Formula & Space group & Functional & Real permittivity ε′ at 633 nm \\
\hline
BaCuSb & P3m1, #156 & ML-DFT-r2SCAN & 8 \\
Sr2Pd4AsSb3 & P-4m2, #115 & ML-DFT-r2SCAN & -7 \\